Q: What does ML-r2SCAN+rVV10 give for amorphous As3Se80Te17 (remark: a learned potential made the glass)?
A: The formation energy is 0.1 eV/atom.